Values estimated by a neural network for real and hypothetical materials (not calculations)

| formula | symmetry | system | method | remark | ε(+1/0) − Ev [eV] |
|---|---|---|---|---|---|
| K6Ge2O7 | P2_1/c | Ge vacancy | ML-HSE06 | further charges may be stable | 1.61 |
| chalcopyrite BeGeP2 | - | Ge vacancy | ML-r²SCAN with HSE06 band edges | further charges may be stable | 0.39 |
| PdP2O6 | C2/m | P-on-Pd antisite defect | ML-r²SCAN with HSE06 band edges | further charges may be stable | 2.12 |
| ordered Ga0.2Al0.8As | P3m1 | interstitial Al | ML-HSE06 | further charges may be stable | 1.93 |
| RbNa2ScO3 (rubidium sodium scandium oxide) | Pmmn | substitutional B on the O site | ML-HSE06 | further charges may be stable | 2.47 |
| Cu3Zn2O5 (copper zinc oxide) | P1 | O vacancy | ML-r²SCAN with HSE06 band edges | further charges may be stable | 1.10 |
| Li2BaCaP2 | P-3m1 | P on Ca's site | ML-HSE06 | further charges may be stable | 0.83 |
| IrPTe | Pbca | S on P's site | ML-r²SCAN with HSE06 band edges | further charges may be stable | 1.37 |
| Sc3AlO6 (scandium aluminum oxide) | Ia-3 | substitutional Mg on the Al site | ML-DD-RSH-CAM | further charges may be stable | 1.11 |
| CuInO2 (copper indium oxide) | P6_3/mmc | substitutional Al on the Cu site | ML-HSE06 | further charges may be stable | 1.46 |
| Ca2SiO4 | Pnma | substitutional vanadium on the Ca site | ML-DD-RSH-CAM | further charges may be stable | 4.85 |
| Ag2CdSiTe2Se2 | C2 | substitutional Gd on the Cd site | ML-r²SCAN+rVV10 with HSE06 band edges | further charges may be stable; 4f levels left out | 1.28 |